| formula | space group | system | theory | ionization potential [eV] |
|---|---|---|---|---|
| barium metasilicate (BaSiO3) | C2/c, #15 | (001) face | ML-r²SCAN+rVV10 | 5.62 |
| AlGaO2 | R32 | (10-11) surface | ML-DFT (r2SCAN) | 5.19 |
| CsSnF5 | C2/c | (100) surface | ML-DFT (r2SCAN) | 8.63 |
| YMn2NbO6 | R3, #146 | (0001) face | ML-DFT (r2SCAN) | 4.19 |
| NH4Ge3O4(BO4) | P-1, #2 | (011) face | ML-DFT (r2SCAN) | 7.40 |
| KYbMo2O8 | Pbcn, #60 | (110) face | ML-DFT (r2SCAN) | 6.80 |
| scandium orthovanadate (ScVO4) | P-1, #2 | (023) face | ML-DFT (r2SCAN) | 7.55 |
| Hg2CaTe3 | Imm2, #44 | (100) face | ML-DFT (r2SCAN) | 5.52 |
| PbHf24Si7O64 | P-42m, #111 | (100) face | ML-r²SCAN+rVV10 | 6.84 |
| Ag2MnGeS4 | I-4, #82 | (110) face | ML-DFT (r2SCAN) | 6.05 |
| BaNiO2 | P2_1/m, #11 | (101) face | ML-r²SCAN+U+rVV10 | 3.05 |
| Ni5O4Se | P63/mmc | (0001) surface | ML-DFT (r2SCAN) | 5.65 |
| CuMgAlTe3 | Cc, #9 | (22-1) face | ML-DFT (r2SCAN) | 5.15 |
| calcium tetraborate (CaB4O7) | Pmn2_1, #31 | (210) face | ML-r²SCAN+rVV10 | 6.88 |
| CaP2O5 | Pmmn, #59 | (101) face | ML-DFT (r2SCAN) | 6.34 |
| In2Mg9Te6 | C2, #5 | (101) face | ML-r²SCAN+rVV10 | 4.40 |
| CaMn2O4 | I4_1/amd, #141 | (103) face | ML-DFT (r2SCAN) | 4.39 |
| AcSiGeBO7 | Ibca, #73 | (101) face | ML-DFT (r2SCAN) | 6.25 |
| RbMgAlP2 | P2/c, #13 | (010) face | ML-r²SCAN+rVV10 | 2.84 |
| Ce3AlTe2O10 | I4/mmm | (310) surface | ML-DFT (r2SCAN) | 3.58 |
| Ba3Sn2O7 | Cmmm, #65 | (010) face | ML-DFT (r2SCAN) | 3.84 |
| Cu2CdGeTe2S2 | Fmm2, #42 | (101) face | ML-r²SCAN+rVV10 | 5.18 |
| Ni2V2O7 | C2/c | (011) surface | ML-r²SCAN+U+rVV10 | 7.74 |
| K2SnP2 | Ibam, #72 | (010) face | ML-r²SCAN+rVV10 | 3.23 |